Surrogate-model predictions

formula & theory & remark & interface separation energy [J m⁻²] \\
\hline
Fd-3m LaRu2(110) on F-43m GaN(110) & ML-estimated r2SCAN+rVV10 & this method failed a lab check: work of separation & 2.89 \\